Properties predicted by machine learning for known or invented materials (not calculations).

Calculations on ordered Hf0.75Ti0.25As0.5P0.5 (No. 156) with ML-DFT (r2SCAN) yield an ωp,max of 3.06 eV.